# Output of a DFT surrogate for known or invented materials (not first-principles results)

Within ML-r²SCAN, a (11-20)-oriented Ba3SrO4 surface in R3m is found to have a valence band maximum below the vacuum level of 2.98 eV.
a (110)-oriented Be15CoS16 surface in I-43m was studied in ML-r²SCAN, where its valence band maximum below the vacuum level equals 6.28 eV.
Within ML-r²SCAN, a (100)-oriented Cr2TiO8 surface in P213 is found to have a valence band maximum below the vacuum level of 8.65 eV.
a (111)-oriented manganese monotelluride surface in Fm-3m was studied in ML-r²SCAN+rVV10, where its valence band maximum below the vacuum level equals 5.21 eV.
The (10-11) surface of CsScP2Se6 in P312 was studied in ML-r²SCAN, where its valence band maximum below the vacuum level equals 5.28 eV.
Within ML-r²SCAN, the (101) surface of SrVO3Cl in Pnma is found to have a valence band maximum below the vacuum level of 7.02 eV.
a (11-1)-oriented Rb3LuNb2O8 surface in P1 was studied in ML-r²SCAN, where its valence band maximum below the vacuum level equals 4.87 eV.
a (0001)-oriented NiCoSrMo4B7N7Se2S6Cl6 surface in P-3 was studied in ML-r²SCAN+rVV10, where its valence band maximum below the vacuum level equals 5.75 eV.
a (111)-oriented C23H34O3 surface in P1 was studied in ML-r²SCAN, where its valence band maximum below the vacuum level equals 5.02 eV.
a (010)-oriented GeOSe surface in Cc was studied in ML-r²SCAN, where its valence band maximum below the vacuum level equals 6.43 eV.
Within ML-r²SCAN+rVV10, a (110)-oriented Ca2La2GeO7 surface in C2/m is found to have a valence band maximum below the vacuum level of 4.98 eV.
Within ML-r²SCAN, a (100)-oriented Ra2In2O5 surface in Cmce is found to have a valence band maximum below the vacuum level of 4.30 eV.
a (110)-oriented Eu2Mg(BO3)2 surface in C2/m was studied in ML-r²SCAN+rVV10, where its valence band maximum below the vacuum level equals 1.77 eV.
The (130) surface of Na5EuI7 in Cmcm was studied in ML-r²SCAN+rVV10, where its valence band maximum below the vacuum level equals 3.47 eV.
Within ML-r²SCAN+rVV10, a (-111)-oriented Na4Cu6Ge5Te15 surface in P1 is found to have a valence band maximum below the vacuum level of 4.87 eV.
a (11-20)-oriented Mg2ZnCdTe4 surface in P3m1 was studied in ML-r²SCAN, where its valence band maximum below the vacuum level equals 5.75 eV.